These calculated values have been blurred a little, so none is exact.

For the complex formed by a Be-for-B substitution and an Al-for-B substitution in h-BN (P6_3/mmc), we find the approximate DFT (r2SCAN) charge-state transition level (+/0) referenced to the VBM to be 0.12 eV.
System: the complex formed by a N-for-O substitution and a Ga-for-Ge substitution in rutile GeO2 (remark: Ga_Ge–N_O(+3) has rearranged away from the named sites); functional: approximate DFT (r2SCAN); charge-state transition level (3+/-) referenced to the VBM: about 0.08 eV.
In this work, the charge-state transition level (0/2-) referenced to the VBM for C on N's site next to O on N's site in Si2N2O (Cmc21) (remark: C_N–O_N(0) has rearranged away from the named sites) at the approximate hybrid DFT (HSE06) level is about 5.46 eV.
Using approximate PBE0, we find that the charge-state transition level (-/3-) referenced to the VBM for the complex formed by an O self-interstitial and a P-for-Si substitution in α-quartz SiO2 (remark: the host may rearrange around P_Si–O_i(-3); P_Si–O_i(-3) may not be converged; at or just beyond a band edge in HSE06) is about 8.1 eV.
In the approximate hybrid DFT (HSE06) description of the complex formed by interstitial H and a Si-site vacancy in 4H-SiC (remark: v_Si–H_i can rearrange into a lower defect), the charge-state transition level (-/2-) referenced to the VBM is 2.2 eV.
Approximate DFT (r2SCAN) | C on S's site next to Ta on Mo's site in 2H-MoS2 (P63/mmc) | charge-state transition level (-/2-) referenced to the VBM | 0.28 eV
We report the approximate hybrid DFT (HSE06) charge-state transition level (+/0) referenced to the VBM for C on B's site in h-BN (P63/mmc) as 3.57 eV.
Using approximate hybrid DFT (HSE06), we find that the charge-state transition level (+/0) referenced to the VBM for the complex formed by Ge at a substitutional site and Au at a substitutional site in Si is -0.14 eV.
If approximate DFT (r2SCAN) is used for F on O's site next to Hf on Al's site in α-Al2O3 (R-3c) (remark: some electrons of F_O–Hf_Al(-3) may be the host's own; some electrons of F_O–Hf_Al(-4) may be the host's own), the resulting charge-state transition level (3-/4-) referenced to the VBM is about 6.9 eV.
